Machine-learning estimates, not calculations

## α-Al2O3, C(O) diffusing via V(O) with charge +2
ML-estimated HSE06 results
migration energy: 2.65 eV

## diamond cubic Si (space group Fd-3m), N substituting for Si adjacent to Pd substituting for Si
surrogate HSE06 results
binding energy (positive if they attract) (N_Si(0) + Pd_Si(0) → N_Si–Pd_Si(0)): 1.55 eV

## polar orthorhombic HfO2, substitutional Si on the O site adjacent to one La atom in place of a host Hf atom
estimated HSE06 results
remark: shallow levels aren't counted
transition level above valence band (+3/+1): 2.94 eV

## 4H-SiC (space group P63mc), nearest-neighbour pair of interstitial Cr and the Zn_Si substitutional defect
surrogate HSE06 results
fixed-charge binding energy for Zn_Si(-2) + Cr_i(+1) → Zn_Si–Cr_i(-1): 1.76 eV